Estimates for ideal, clean interfaces

Within surrogate r2SCAN+rVV10, a Rh(111)/VC(001) stack (remark: this method has passed no lab check, and failed one on pairs that react) is found to have an interface separation energy of 3.5 J/m².

Within surrogate r2SCAN+rVV10, C2/m Pt3Si(10-1) on Pm-3m Na3OCl(110) (remark: this method failed a lab check: work of separation) is found to have a work of separation per unit area of 1.6 J/m².

Within surrogate r2SCAN+rVV10, Ni<sub>3</sub>Se<sub>2</sub>(10-11)/Pt<sub>2</sub>Ge<sub>3</sub>(100) is found to have a work of separation per unit area of 1.6 J/m².

LaMg<sub>3</sub>(110)/NiMnSb(111) was studied in surrogate r2SCAN+rVV10, where its work of separation per unit area equals 2.2 J/m².

Within surrogate r2SCAN+rVV10, Ho(10-11)/NbP(001) is found to have a work of separation per unit area of 3.7 J/m².

B<sub>6</sub>O(01-12)/SrCu<sub>2</sub>O<sub>2</sub>(100) was studied in surrogate r2SCAN+rVV10, where its work of separation per unit area equals 2.5 J/m².

Cmcm CaSO4(100) on P-3m1 HfS2(0001) was studied in surrogate r2SCAN+rVV10, where its work of separation per unit area equals 0.3 J/m².

Within surrogate r2SCAN+rVV10, a Cu(001)/Li<sub>2</sub>CO<sub>3</sub>(001) stack (remark: this method failed a lab check: a work of adhesion's change between two substrates) is found to have an interface separation energy of 0.5 J/m².

Within surrogate r2SCAN+rVV10, Re(0001) on IrO2(101) (rutile structure) (remark: this method has passed no lab check, and failed one on pairs that react) is found to have an interface separation energy of 4 J/m².

Within surrogate r2SCAN+rVV10, DyH<sub>2</sub>(111)/Sc<sub>2</sub>O<sub>2</sub>S(0001) (remark: this method failed a lab check: work of separation) is found to have a work of separation per unit area of 1.7 J/m².

Within surrogate r2SCAN+rVV10, YPO<sub>4</sub>(110)/SiO<sub>2</sub>(001) [P4<sub>1</sub>2<sub>1</sub>2] is found to have a work of separation per unit area of 1.9 J/m².

P4/mmm PdHg(110) on Pnma MoGe2(101) was studied in surrogate r2SCAN+rVV10, where its work of separation per unit area equals 2.3 J/m².